# Approximate values from a learned model for real and hypothetical materials (not calculations)

ML-r2SCAN gives Y12AuTa3O28 (yttrium gold tantalum oxide) in P2 a predicted energy gap of 1.68 eV.

ML-r2SCAN gives Au in Pt at 450 K a ΔG_seg at grain boundaries of -0.18 eV.

ML-HSE06 + SOC gives the interface of HgxMg1−xSe (x = 0.3125) with MgSe1−xTex (x = 0.375), (001) orientation, at the in-plane lattice constant of Zn0.6875Cd0.3125Se (remark: this method failed a lab check) a valence band offset Ev(first layer) − Ev(second layer) of -0.35 eV.

ML-r2SCAN predicts that Y2Ni2Ga7Ge (yttrium nickel gallium germanide) in Amm2 has a shear modulus μ of 52 GPa.

ML-r2SCAN predicts that a (101) slab of Ti-In compound TiIn in P4/mmm has a surface formation energy of 1.30 J m⁻².

ML-r2SCAN+rVV10 gives ZnSO3(H2O) (2L) (remark: this method failed a lab check) a work of separation W_sep of 0.365 J m⁻².

ML-RPBE gives a (0001) slab of Mg-Pt-Sn compound Mg5Pt6Sn in R3 a *OH adsorption energy ΔE from RPBE of -0.27 eV.

ML-r2SCAN+rVV10 predicts that InTeI(11-20) surface in P3m1 has an ionisation energy of 5.78 eV.